Predictions of a model fitted to DFT for real and hypothetical materials:

Within ML-r2SCAN+rVV10, a-Zr0.91Mg0.09O0.588N0.882 (remark: a learned potential made the glass) is found to have a Young's modulus of 149 GPa.
Within ML-r2SCAN+rVV10, amorphous 51.5ZrO2–28.7BaO–13.2La2O3–6.6Lu2O3 (mol%) (remark: a learned potential made the glass) is found to have a Young's modulus of 82 GPa.